These calculated values have been blurred a little, so none is exact

Within approximate HSE06, a nearest-neighbor pair of a zirconium atom occupying an aluminum site and a fluorine atom occupying an oxygen site in α-Al2O3 is found to have a transition level above valence band (+1/0) of 6.59 eV.